Machine-learning estimates, not calculations

ML-predicted r2SCAN+rVV10 gives a monoclinic Nb2Se (001)/rhombohedral Ge4As2Te7 (0001) stack (remark: this method failed a lab check: work of separation) an interface separation energy of 0.59 J m-2.
ML-predicted r2SCAN+rVV10 gives C2/m TaSb2(001) on Cmcm Gd3NbO7(010) (remark: this method failed a lab check: work of separation) an interface separation energy of 1.36 J m-2.
ML-predicted r2SCAN+rVV10 gives a tetragonal Zr5Te4 (110)/hexagonal Si3N4 (10-10) stack (remark: this method failed a lab check: work of separation) an interface separation energy of 1.86 J m-2.
ML-predicted r2SCAN+rVV10 predicts that Sr-terminated orthorhombic perovskite-structured SrHfO3 (010) covered by K (110) (remark: this method failed a lab check: a work of adhesion's change between two substrates) has a work of interfacial separation per unit area of 0.36 J m-2.
ML-predicted r2SCAN+rVV10 gives a cubic YZn (100)/rhombohedral PdCoO2 (01-12) stack an interface separation energy of 3.7 J m-2.
ML-predicted r2SCAN+rVV10 gives a W (100) (Im-3m)/tetragonal FePt (001) stack an interface separation energy of 5.57 J m-2.
ML-predicted r2SCAN+rVV10 gives La(111) on Ti2N(111) (anti-rutile structure) (remark: this method has passed no lab check, and failed one on pairs that react) a work of interfacial separation per unit area of 2.24 J m-2.
ML-predicted r2SCAN+rVV10 gives TaN (10−10) (tungsten carbide type) covered by CuZn (110) (remark: this method has passed no lab check, and failed one on pairs that react) a work of interfacial separation per unit area of 1.79 J m-2.
ML-predicted r2SCAN+rVV10 gives an orthorhombic Ba2ZnSb2 (110)/orthorhombic Cs2P3 (111) stack an interface separation energy of 0.49 J m-2.
ML-predicted r2SCAN+rVV10 predicts that a cubic LaH2 (111)/W (110) (Im-3m) stack has an interface separation energy of 2.52 J m-2.
ML-predicted r2SCAN+rVV10 gives a cubic Ta (100)/tetragonal CoSn2 (110) stack an interface separation energy of 3.77 J m-2.
ML-predicted r2SCAN+rVV10 predicts that Fm-3m InTe(100) on Cmcm CaTi2O4(001) has an interface separation energy of 1.31 J m-2.